Surrogate-model predictions

formula  functional  remark  ideal work of separation [J/m²]
monoclinic Ag2ZnSiO4(010) covered by orthorhombic BaSiO3(001)  ML-estimated r²SCAN+rVV10  -  1.13
tetragonal AgAlSe2(101) covered by hexagonal PtSb(10-10)  ML-estimated r²SCAN+rVV10  this method failed a lab check: work of separation  0.62
hexagonal SrCuAs(11-20) covered by orthorhombic YSi(010)  ML-estimated r²SCAN+rVV10  this method failed a lab check: work of separation  1.44
cubic Ca(111) covered by fcc Al(110)  ML-estimated r²SCAN+rVV10  -  1.66
xenotime TbPO4(110) covered by hexagonal Hf2S(0001)  ML-estimated r²SCAN+rVV10  this method failed a lab check: work of separation  2
orthorhombic FeB(210) covered by CrB-type NiB(111)  ML-estimated r²SCAN+rVV10  -  3.8
tetragonal CsN3(110) covered by L10 MnPt(110)  ML-estimated r²SCAN+rVV10  this method failed a lab check: work of separation  0.24
rock-salt MgO(100) covered by hcp Lu(0001)  ML-estimated r²SCAN+rVV10  this method failed a lab check: work of separation  1.12
P-4m2 Si3Ge(112) [diamond structure (110)] on Ia-3 Pr2O3(110)  ML-estimated r²SCAN+rVV10  -  1.98
rhombohedral B(11-20) covered by tetragonal HfO2(100)  ML-estimated r²SCAN+rVV10  -  2.56
tetragonal BaTiO3(100) covered by rhombohedral CaGa2As2(10-14)  ML-estimated r²SCAN+rVV10  -  1.21
chalcopyrite CaGeN2(110) covered by X1-La2SiO5(100)  ML-estimated r²SCAN+rVV10  -  1.4
hexagonal Pd2Si(11-21) covered by body-centered tetragonal In(101)  ML-estimated r²SCAN+rVV10  -  1.84
hexagonal PrBr3(11-20) covered by zircon-type NbBO4(110)  ML-estimated r²SCAN+rVV10  -  0.22
rhombohedral Bi2Te2Se(0001) covered by δ-NbN(100)  ML-estimated r²SCAN+rVV10  this method failed a lab check: work of separation  0.78
orthorhombic Sr2Si(100) covered by fcc Cu(110)  ML-estimated r²SCAN+rVV10  this method failed a lab check: work of separation  1.84
cubic CoSi(100) covered by C15 PrMg2(100)  ML-estimated r²SCAN+rVV10  -  3.04
orthorhombic TiSi(210) covered by trigonal Ti3O(10-10)  ML-estimated r²SCAN+rVV10  -  3.22
Im-3m Nb(110) on F-43m GaP(110)  ML-estimated r²SCAN+rVV10  this method failed a lab check: work of separation  3
K(110) on a BeAl2O4(100) substrate  ML-estimated r²SCAN+rVV10  this method failed a lab check: a work of adhesion's change between two substrates  1.03
Pm-3m TmTl(110) on I-43m Pd16S7(110)  ML-estimated r²SCAN+rVV10  -  3.16
fcc Cu(110) covered by fcc Au(100)  ML-estimated r²SCAN+rVV10  -  2.91
Fm-3m Pt(111) on Pm-3m Ca3PN(100)  ML-estimated r²SCAN+rVV10  this method failed a lab check: work of separation  2.39
tetragonal CuAu(001) covered by tetragonal MoSi2(001)  ML-estimated r²SCAN+rVV10  -  3.68
hexagonal CuScO2(10-10) covered by cubic ZrRu(100)  ML-estimated r²SCAN+rVV10  this method failed a lab check: work of separation  2.53
orthorhombic YF3(010) covered by cubic InSb(100)  ML-estimated r²SCAN+rVV10  -  0.27
cubic CeO2(111) covered by orthorhombic GeSe(100)  ML-estimated r²SCAN+rVV10  -  0.64
rhombohedral NiS(11-20) covered by cubic ScAs(100)  ML-estimated r²SCAN+rVV10  -  1.04
tetragonal Ti5Se4(110) covered by hexagonal Sr(10-11)  ML-estimated r²SCAN+rVV10  -  1.1
rhombohedral La2GeI2(0001) covered by B2 TbMg(100)  ML-estimated r²SCAN+rVV10  this method failed a lab check: work of separation  0.93
CsCl-type SmRh(111) covered by cubic ErSb(100)  ML-estimated r²SCAN+rVV10  -  2.08
tetragonal Ag2BaGeS4(001) covered by tetragonal SnO2(100)  ML-estimated r²SCAN+rVV10  -  0.79